Surrogate-model predictions

| formula | case | method | remark | ε(+1/-1) above the valence band maximum [eV] |
|---|---|---|---|---|
| monoclinic HfO2 | Sn occupying one Hf site in the first coordination shell of an extra H atom between lattice sites | ML-HSE06 | shallow levels aren't counted | 3.9 |